Surrogate-model predictions

formula; symmetry; system; theory; result
beta-gallium(III) oxide; -; Be interstitial defect neighboring a vacancy on the Ga sublattice (Be_i–V_Ga); estimated HSE06 hybrid DFT; binding energy (V_Ga^0 + Be_i^+2 ⇌ (V_Ga-Be_i)^+2, positive = bound) 2.05 eV
monoclinic hafnia; -; Fe interstitial defect neighboring Zr substituting for Hf (Fe_i–Zr_Hf); surrogate HSE06 hybrid DFT; binding energy (Zr_Hf^0 + Fe_i^+1 ⇌ (Zr_Hf-Fe_i)^+1, positive = bound) 0.02 eV
ordered Hf0.5Zr0.5O2; Pc, no. 7; Zn substituting for Hf neighboring Ge substituting for Zr (Zn_Hf–Ge_Zr), an ordered alloy; ML-estimated HSE06 hybrid DFT; binding energy (neutral pair from neutral constituents, positive = bound) 0.62 eV
4H-silicon carbide; -; Bi substituting for Si neighboring As substituting for Si (Bi_Si–As_Si); surrogate HSE06 hybrid DFT; binding energy (neutral pair from neutral constituents, positive = bound) 1.33 eV
α-quartz silica; P3221, no. 154; Cu interstitial defect neighboring Ge substituting for Si (Cu_i–Ge_Si); surrogate HSE06 hybrid DFT; binding energy (n-type limit, EF = Ec, positive = bound) 1.17 eV
molybdenite (molybdenum disulphide); P63/mmc, no. 194; Sr substituting for Mo neighboring Hf substituting for Mo (Sr_Mo–Hf_Mo); ML-predicted HSE06 hybrid DFT; binding energy (Hf_Mo^-1 + Sr_Mo^0 ⇌ (Hf_Mo-Sr_Mo)^-1, positive = bound) 0.88 eV
gallium nitride (GaN); -; Cr interstitial defect neighboring F substituting for N (Cr_i–F_N); surrogate HSE06 hybrid DFT; binding energy (F_N^+2 + Cr_i^+3 ⇌ (F_N-Cr_i)^+5, positive = bound) -2.42 eV
silicon (Si); -; Ni interstitial defect neighboring S at a substitutional site (Ni_i–S_Si); estimated HSE06 hybrid DFT; binding energy (neutral pair from neutral constituents, positive = bound) 0.43 eV
theta-aluminum oxide; -; F substituting for O neighboring Cd substituting for Al (F_O–Cd_Al); ML-predicted HSE06 hybrid DFT; binding energy (neutral pair from neutral constituents, positive = bound) 6.43 eV
zincblende zinc sulphide; -; P substituting for S neighboring As substituting for Zn (P_S–As_Zn); surrogate HSE06 hybrid DFT; binding energy (As_Zn^-1 + P_S^-1 ⇌ (As_Zn-P_S)^-2, positive = bound) -0.07 eV
diamond-cubic Ge; Fd-3m; Bi on Ge's site next to N on Ge's site; estimated HSE06 hybrid DFT; binding energy (n-type limit, EF = Ec, positive = bound) 1.32 eV
β-Si3N4; P63/m; Ge on Si's site next to Re on Si's site; ML-predicted HSE06 hybrid DFT; binding energy (Ge_Si^0 + Re_Si^-1 ⇌ (Ge_Si-Re_Si)^-1, positive = bound) 0.09 eV